ML-r²SCAN+rVV10 predicts that amorphous B47Y32Si21 oxide (remark: a learned potential made the glass) has a formation energy per atom of -3.10 eV per atom.
ML-DFT-r2SCAN gives melt-quenched amorphous Zr0.55Mo0.25Cu0.05N0.15 (remark: a learned potential made the glass) a formation energy per atom of -0.36 eV per atom.
ML-r²SCAN+rVV10 predicts that melt-quenched amorphous Hf0.67Zr0.21Ti0.12O2 (remark: a learned potential made the glass) has a formation energy per atom of -3.67 eV per atom.
ML-DFT-r2SCAN predicts that a-Fe0.45Cr0.32Co0.12Nb0.11 (remark: a learned potential made the glass) has a formation energy per atom of 0.26 eV per atom.
ML-r²SCAN+rVV10 gives melt-quenched amorphous Ag0.63Ge0.04Sb0.22Se0.11 (remark: a learned potential made the glass) a formation energy per atom of 0.10 eV per atom.
ML-r²SCAN+rVV10 gives amorphous Si95H5 at 2.431 g/cm³ (remark: a learned potential made the glass) a formation energy per atom of 0.26 eV per atom.
ML-r²SCAN+rVV10 predicts that amorphous Sb32Te37Se31 (remark: a learned potential made the glass) has a formation energy per atom of -0.06 eV per atom.
ML-r²SCAN+rVV10 gives melt-quenched amorphous silicon lanthanum oxynitride (La/(Si+La) = 0.35, N/(N+O) = 0.5) (remark: a learned potential made the glass) a formation energy per atom of -2.30 eV per atom.
ML-r²SCAN+rVV10 predicts that melt-quenched amorphous Zr0.42N0.58 (ρ = 1.526 g/cm³) (remark: a learned potential made the glass) has a formation energy per atom of -1.74 eV per atom.
ML-r²SCAN+rVV10 gives melt-quenched amorphous boron magnesium oxynitride (Mg/(B+Mg) = 0.26, N/(N+O) = 0.73) (remark: a learned potential made the glass) a formation energy per atom of -1.46 eV per atom.
ML-r²SCAN+rVV10 gives melt-quenched amorphous silicon aluminum oxynitride (Al/(Si+Al) = 0.38, N/(N+O) = 0.47) (remark: a learned potential made the glass) a formation energy per atom of -2.08 eV per atom.
ML-r²SCAN+rVV10 predicts that melt-quenched amorphous Sn0.64Hf0.36O2 (remark: a learned potential made the glass) has a formation energy per atom of -2.43 eV per atom.
ML-r²SCAN+rVV10 predicts that amorphous Y39Ni31Mg30 oxynitride with 50% N (remark: a learned potential made the glass) has a formation energy per atom of -1.92 eV per atom.
ML-r²SCAN+rVV10 gives melt-quenched amorphous silicon calcium oxynitride (Ca/(Si+Ca) = 0.37, N/(N+O) = 0.5) (remark: a learned potential made the glass) a formation energy per atom of -2.19 eV per atom.
ML-r²SCAN+rVV10 gives melt-quenched amorphous Ta0.7Ti0.19Hf0.11O2.35 (remark: a learned potential made the glass) a formation energy per atom of -3.15 eV per atom.
ML-r²SCAN+rVV10 predicts that melt-quenched amorphous Si0.52Al0.32P0.16O1.92 (remark: a learned potential made the glass) has a formation energy per atom of -2.91 eV per atom.
ML-DFT-r2SCAN gives a-Fe0.74Ta0.08B0.18 (remark: a learned potential made the glass) a formation energy per atom of 0.04 eV per atom.
ML-r²SCAN+rVV10 gives amorphous Si80N20 at 2.250 g/cm³ (remark: a learned potential made the glass) a formation energy per atom of -0.09 eV per atom.
ML-r²SCAN+rVV10 predicts that amorphous Al77Si12Hf11 oxide (remark: a learned potential made the glass) has a formation energy per atom of -3.25 eV per atom.
ML-r²SCAN+rVV10 predicts that melt-quenched amorphous Te0.45Hf0.29Ta0.26O2.13 (remark: a learned potential made the glass) has a formation energy per atom of -2.37 eV per atom.
ML-r²SCAN+rVV10 gives melt-quenched amorphous N-H (11 at.% H, balance N, ρ = 3.112 g/cm³) (remark: a learned potential made the glass) a formation energy per atom of 0.15 eV per atom.
ML-r²SCAN+rVV10 gives melt-quenched amorphous silicon hafnium oxynitride (Hf/(Si+Hf) = 0.4, N/(N+O) = 0.23) (remark: a learned potential made the glass) a formation energy per atom of -2.74 eV per atom.
ML-r²SCAN+rVV10 gives melt-quenched amorphous Si0.52Mg0.33Y0.15O1.595 (remark: a learned potential made the glass) a formation energy per atom of -3.13 eV per atom.
ML-r²SCAN+rVV10 predicts that melt-quenched amorphous Ca0.28C0.13N0.17H0.42 (ρ = 1.856 g/cm³) (remark: a learned potential made the glass) has a formation energy per atom of -0.75 eV per atom.
ML-r²SCAN+rVV10 gives melt-quenched amorphous Si0.93Hf0.07O2 (remark: a learned potential made the glass) a formation energy per atom of -3.01 eV per atom.
ML-DFT-r2SCAN predicts that amorphous Fe44B34Ge22 (remark: a learned potential made the glass) has a formation energy per atom of 0.15 eV per atom.
ML-r²SCAN+rVV10 predicts that melt-quenched amorphous Al0.56Hf0.4Si0.04O1.72 (remark: a learned potential made the glass) has a formation energy per atom of -3.43 eV per atom.
ML-r²SCAN+rVV10 gives amorphous As46Ge10S44 (remark: a learned potential made the glass) a formation energy per atom of -0.07 eV per atom.
ML-r²SCAN+rVV10 predicts that melt-quenched amorphous silicon indium oxynitride (In/(Si+In) = 0.14, N/(N+O) = 0.6) (remark: a learned potential made the glass) has a formation energy per atom of -1.64 eV per atom.
ML-r²SCAN+rVV10 predicts that amorphous Al71Y15Te14 oxide (remark: a learned potential made the glass) has a formation energy per atom of -3.01 eV per atom.
ML-r²SCAN+rVV10 gives amorphous N65Y35 oxynitride with 62% N (remark: a learned potential made the glass) a formation energy per atom of -1.53 eV per atom.
ML-r²SCAN+rVV10 gives amorphous W72N21Y7 oxide (remark: a learned potential made the glass) a formation energy per atom of -2.23 eV per atom.